Estimates for ideal, clean interfaces

MoN(101̄0) on a SrCN₂(011̄2) substrate
functional: ML-r2SCAN+rVV10
remark: this method failed a lab check: work of separation
work of separation: 1.6 J/m²

Fdd2 Y3Ge5(010) on I4/mmm In(101)
functional: ML-r2SCAN+rVV10
work of separation: 1.3 J/m²

ScRh₃(100) on an InGaP₂(112) [zincblende (110)] substrate
functional: ML-r2SCAN+rVV10
remark: this method failed a lab check: work of separation
work of separation: 3.7 J/m²

Hf₂Si(001) on an InGaO₃(101̄2) substrate
functional: ML-r2SCAN+rVV10
remark: this method failed a lab check: work of separation
work of separation: 4.4 J/m²

LaGa₂(101̄2) on a TaGe₂(0001) substrate
functional: ML-r2SCAN+rVV10
work of separation: 2.4 J/m²

LuS(100) on a MnPt(001) substrate
functional: ML-r2SCAN+rVV10
work of separation: 2.2 J/m²

InGaO₃(101̄2) on a MgSb₂O₆(001) substrate
functional: ML-r2SCAN+rVV10
work of separation: 1.9 J/m²

Hf(101̄0) on a FePt(101) substrate
functional: ML-r2SCAN+rVV10
work of separation: 4.4 J/m²

Hf₂Ge(101) on a Cs₂HgO₂(001) substrate
functional: ML-r2SCAN+rVV10
remark: this method failed a lab check: work of separation
work of separation: 1.6 J/m²

Fm-3m Pt(111) on Pnma CaH2(011)
functional: ML-r2SCAN+rVV10
remark: this method failed a lab check: work of separation
work of separation: 2.4 J/m²

FeNi₃(111) on a XeF₃(101̄) substrate
functional: ML-r2SCAN+rVV10
remark: this method failed a lab check: work of separation
work of separation: 2.9 J/m²

NiSb₂(010) on a ThO₂(111) substrate
functional: ML-r2SCAN+rVV10
remark: this method failed a lab check: work of separation
work of separation: 0.5 J/m²

Pna21 CdP2(110) on R-3 ZnSnF6(01-12)
functional: ML-r2SCAN+rVV10
work of separation: 0.5 J/m²

Dy(101̄0) on a RbN₃(112) substrate
functional: ML-r2SCAN+rVV10
remark: this method failed a lab check: work of separation
work of separation: 1.3 J/m²

Ti₂AlN(0001) on a WN(101̄0) substrate
functional: ML-r2SCAN+rVV10
work of separation: 4.9 J/m²

CdCl₂(0001) on an YPtSb(110) substrate
functional: ML-r2SCAN+rVV10
work of separation: 0.5 J/m²

V₃B₂(110) on a ScNi₂(111) substrate
functional: ML-r2SCAN+rVV10
work of separation: 5.1 J/m²

Co₂FeGa(111) on a Tl(101̄1) substrate
functional: ML-r2SCAN+rVV10
work of separation: 2.3 J/m²

TiC(100) on a V₃S(100) substrate
functional: ML-r2SCAN+rVV10
work of separation: 3 J/m²

ScPd₃(111) on an AlGaN₂(100) [wurtzite (11-20)] substrate
functional: ML-r2SCAN+rVV10
remark: this method failed a lab check: work of separation
work of separation: 2.2 J/m²

AuSn₄(010) on a Nb₅B₆(010) substrate
functional: ML-r2SCAN+rVV10
work of separation: 2.8 J/m²

Cu(110) on a CuAlSe₂(110) substrate
functional: ML-r2SCAN+rVV10
remark: this method failed a lab check: work of separation
work of separation: 1.3 J/m²

Pnma Cr3C(001) on Fm-3m CoSi2(110)
functional: ML-r2SCAN+rVV10
work of separation: 4.9 J/m²

Pm-3m ScAl3(100) on Fm-3m Cu(111)
functional: ML-r2SCAN+rVV10
work of separation: 3.1 J/m²

Ti₅Si₃(101̄0) on a Sr₂GeSe₄(010) substrate
functional: ML-r2SCAN+rVV10
remark: this method failed a lab check: work of separation
work of separation: 2.3 J/m²

Na₃Sb(0001) on a Sc₂O₂S(0001) substrate
functional: ML-r2SCAN+rVV10
work of separation: 0.5 J/m²

YCu₅(0001) on a ZnTiO₃(0001) substrate
functional: ML-r2SCAN+rVV10
remark: this method failed a lab check: work of separation
work of separation: 2.5 J/m²

Na(110) on OsO2(101) (rutile structure)
functional: ML-r2SCAN+rVV10
remark: this method has passed no lab check, and failed one on pairs that react
work of separation: 1.7 J/m²

Cmcm TiSi2(021) on I4/mmm Gd2BiO2(103)
functional: ML-r2SCAN+rVV10
work of separation: 1.4 J/m²

C2/m Nb2Se(001) on Fd-3m MgAl2O4(110)
functional: ML-r2SCAN+rVV10
remark: this method failed a lab check: work of separation
work of separation: 0.8 J/m²

P-3m1 ZrTe2(0001) on P42/mnm MgSb2O6(001)
functional: ML-r2SCAN+rVV10
remark: this method failed a lab check: work of separation
work of separation: 0.4 J/m²

TiN(001) on CeO2(110) (fluorite structure)
functional: ML-r2SCAN+rVV10
remark: this method failed a lab check: a work of adhesion's change between two substrates
work of separation: 2 J/m²